# Estimates from a network trained on simulations for materials that may not exist (not simulated directly)

With ML-r2SCAN, we obtain for Ga<sub>3</sub>MoTi<sub>5</sub> (space group P6<sub>3</sub>/mcm) a √⟨v_F²⟩ of 2.02 ×10⁵ m/s.

With ML-PBEsol, we obtain for ZnIn2Se4 (space group I-4) a total magnetic moment per atom of 0.000 μ_B/atom.

Calculations on Pd<sub>18</sub>GaAlY<sub>4</sub> (space group R3) with ML-r2SCAN yield a mass per unit volume of 10.0 g/cc.

Calculations on Y<sub>2</sub>SrBa<sub>2</sub> (space group Cmmm) with ML-r2SCAN yield an imaginary part of the interband dielectric function at 3 eV of 5.45.

Calculations on Pb<sub>4</sub>InLuO<sub>7</sub> (space group Cm) with ML-r²SCAN and HSE06 yield an optical anisotropy Δn of 0.089.

Calculations on Sr6La3Ge18PtAu6 (space group Imma) with ML-r2SCAN yield a volume-specific absorption cross-section σ<sub>abs</sub>/V of a small sphere in H₂O (700–1350 nm) of 5.75 μm²/μm³.

With ML-r²SCAN+rVV10 shifted to the HSE06 gap, we obtain for BiGa<sub>2</sub>S<sub>4</sub> (space group I4/m) an estimated absorption edge offset above E<sub>g</sub> of 0.202 eV.

With ML-r2SCAN, we obtain for PtRhDy<sub>4</sub> (space group F-43m) a θ<sub>D</sub> of 188 K.